Estimated by a model fitted to DFT

Crystal	Space group	Case	Functional	Remark	Result
diamond cubic Si	Fd-3m	vacant Si site directly beside an extra Co atom between lattice sites	ML-predicted HSE06	-	binding energy (positive if they attract) (between neutral defects) 2.11 eV
theta-Al2O3	-	Be interstitial immediately neighbouring an extra Be atom between lattice sites	estimated HSE06	-	complex binding energy, Be_i(+2) + Be_i(+2) → Be_i–Be_i(+4) -1.54 eV
wurtzite ZnO	-	substitutional La on the Zn site immediately neighbouring substitutional Fe on the Zn site	surrogate HSE06	shallow levels aren't counted	+2/+1 level relative to the VBM 1.3 eV
α-quartz SiO2	-	P_Si-Li_i complex	estimated HSE06	-	binding energy with the Fermi level at the conduction band's bottom 0.44 eV
HfO2	Pca21	complex of S in place of one O atom and substitutional Ta on the Hf sublattice	ML-estimated HSE06	-	reaction energy gain for S_O(+6) + Ta_Hf(+1) → S_O–Ta_Hf(+7) -0.74 eV
wurtzite GaN	-	1NN complex of a vacant N site with Y on the Ga sublattice	ML-HSE06	-	binding energy for E_F pinned at the conduction band's bottom 0.94 eV
3C-SiC	F-43m	B on C's site next to Na on C's site	ML-estimated HSE06	-	defect-pair binding energy for B_C(-1) + Na_C(0) → B_C–Na_C(-1) 0.82 eV
h-BN	P63/mmc	complex of interstitial Cu and the B monovacancy at nearest-neighbour separation	surrogate HSE06	shallow levels aren't counted	location of ε(-1/-2) above the valence band edge 4.53 eV